Q: What does ML-HSE06 + spin-orbit coupling give for In0.0625Al0.625Ga0.3125Sb/InAs on GaSb(001) (remark: this method failed a lab check)?
A: The conduction-band edge of InAs above that of In₀.₀₆₂₅Al₀.₆₂₅Ga₀.₃₁₂₅Sb is -1.4 eV.

Task: estimate the ML-HSE06 + spin-orbit coupling result for the In₀.₃₁₂₅Ga₀.₆₈₇₅As₀.₂₅Sb₀.₇₅/AlAsSb (Sb fraction 0.9375) heterojunction, strained to AlAs₀.₁₂₅Sb₀.₈₇₅ (001) (remark: this method failed a lab check).
Answer: conduction-band edge of AlAs₀.₀₆₂₅Sb₀.₉₃₇₅ above that of In₀.₃₁₂₅Ga₀.₆₈₇₅As₀.₂₅Sb₀.₇₅ 0.8 eV

Q: What does ML-HSE06 + spin-orbit coupling give for the ZnSTe (Te fraction 0.3125)/In₀.₄₃₇₅Al₀.₅Ga₀.₀₆₂₅As heterojunction, strained to Ge (110) (remark: this method failed a lab check)?
A: The conduction-band edge of In₀.₄₃₇₅Al₀.₅Ga₀.₀₆₂₅As above that of ZnS₀.₆₈₇₅Te₀.₃₁₂₅ is 0.0 eV.

Q: What does ML-HSE06 + spin-orbit coupling give for the AlGaAs (Al fraction 0.125)/InAlP (In fraction 0.3125) heterojunction, strained to In₀.₂₇Ga₀.₇₃As (110) (remark: this method failed a lab check)?
A: The conduction-band edge of In₀.₃₁₂₅Al₀.₆₈₇₅P above that of Al₀.₁₂₅Ga₀.₈₇₅As is 0.3 eV.

Q: What does ML-HSE06 + spin-orbit coupling give for the GaAs/In₀.₀₆₂₅Al₀.₄₃₇₅Ga₀.₅As₀.₃₁₂₅P₀.₆₈₇₅ heterojunction, strained to GaAs (001) (remark: this method failed a lab check)?
A: The conduction-band edge of In₀.₀₆₂₅Al₀.₄₃₇₅Ga₀.₅As₀.₃₁₂₅P₀.₆₈₇₅ above that of GaAs is 0.1 eV.

Task: estimate the ML-HSE06 + spin-orbit coupling result for the HgZnSe (Hg fraction 0.1875)/GaAsP (P fraction 0.1875) heterojunction, strained to GaAs (001) (remark: this method failed a lab check).
Answer: conduction-band edge of GaAs₀.₈₁₂₅P₀.₁₈₇₅ above that of Hg₀.₁₈₇₅Zn₀.₈₁₂₅Se 0.4 eV

Q: What does ML-HSE06 + spin-orbit coupling give for In0.125Ga0.875As/ZnSe on GaAs(001) (remark: this method failed a lab check)?
A: The conduction-band edge of ZnSe above that of In₀.₁₂₅Ga₀.₈₇₅As is 0.3 eV.

Q: What does ML-HSE06 + spin-orbit coupling give for the InAs/ZnMgS (Zn fraction 0.1875) heterojunction, strained to InP (001) (remark: this method failed a lab check)?
A: The conduction-band edge of Zn₀.₁₈₇₅Mg₀.₈₁₂₅S above that of InAs is 1.2 eV.

Task: estimate the ML-HSE06 + spin-orbit coupling result for the Zn₀.₃₁₂₅Mg₀.₆₈₇₅S₀.₀₆₂₅Se₀.₉₃₇₅/In₀.₁₂₅Al₀.₃₁₂₅Ga₀.₅₆₂₅As₀.₈₁₂₅P₀.₁₈₇₅ heterojunction, strained to InP (001) (remark: this method failed a lab check).
Answer: conduction-band edge of In₀.₁₂₅Al₀.₃₁₂₅Ga₀.₅₆₂₅As₀.₈₁₂₅P₀.₁₈₇₅ above that of Zn₀.₃₁₂₅Mg₀.₆₈₇₅S₀.₀₆₂₅Se₀.₉₃₇₅ -0.3 eV

Q: What does ML-HSE06 + spin-orbit coupling give for the MgZnO (Mg fraction 0.375)/AlGaN (Al fraction 0.75) heterojunction, strained to Al₀.₁₈₇₅Ga₀.₈₁₂₅N (101̄0) (remark: this method failed a lab check)?
A: The conduction-band edge of Al₀.₇₅Ga₀.₂₅N above that of Mg₀.₃₇₅Zn₀.₆₂₅O is 0.7 eV.

Task: estimate the ML-HSE06 + spin-orbit coupling result for the SiGe (Ge fraction 0.53125)/Ge heterojunction, strained to GaAs (001) (remark: this method failed a lab check).
Answer: conduction-band edge of Ge above that of Si₀.₄₆₈₇₅Ge₀.₅₃₁₂₅ 0.2 eV

Task: estimate the ML-HSE06 + spin-orbit coupling result for the CdZnO (Cd fraction 0.125)/AlN heterojunction, strained to Cd₀.₁₂₅Zn₀.₈₇₅O (0001) (remark: this method failed a lab check).
Answer: conduction-band edge of AlN above that of Cd₀.₁₂₅Zn₀.₈₇₅O 1.7 eV

Q: What does ML-HSE06 + spin-orbit coupling give for the InGaAs (In fraction 0.9375)/AlGaSb (Al fraction 0.25) heterojunction, strained to GaSb (001) (remark: this method failed a lab check)?
A: The conduction-band edge of Al₀.₂₅Ga₀.₇₅Sb above that of In₀.₉₃₇₅Ga₀.₀₆₂₅As is 1.1 eV.

Q: What does ML-HSE06 + spin-orbit coupling give for the Al₀.₇₅Ga₀.₂₅As₀.₀₆₂₅Sb₀.₉₃₇₅/InGaAs (In fraction 0.5625) heterojunction, strained to In₀.₇₅Al₀.₂₅As (001) (remark: this method failed a lab check)?
A: The conduction-band edge of In₀.₅₆₂₅Ga₀.₄₃₇₅As above that of Al₀.₇₅Ga₀.₂₅As₀.₀₆₂₅Sb₀.₉₃₇₅ is -1.1 eV.

Task: estimate the ML-HSE06 + spin-orbit coupling result for Al0.1875Ga0.8125As0.6875P0.3125/In0.1875Ga0.8125As0.1875Sb0.8125 on GaAs(001) (remark: this method failed a lab check).
Answer: conduction-band edge of In₀.₁₈₇₅Ga₀.₈₁₂₅As₀.₁₈₇₅Sb₀.₈₁₂₅ above that of Al₀.₁₈₇₅Ga₀.₈₁₂₅As₀.₆₈₇₅P₀.₃₁₂₅ -0.2 eV

Q: What does ML-HSE06 + spin-orbit coupling give for the Hg₀.₁₈₇₅Zn₀.₈₁₂₅S₀.₇₅Te₀.₂₅/AlAs heterojunction, strained to GaAs (001) (remark: this method failed a lab check)?
A: The conduction-band edge of AlAs above that of Hg₀.₁₈₇₅Zn₀.₈₁₂₅S₀.₇₅Te₀.₂₅ is 0.5 eV.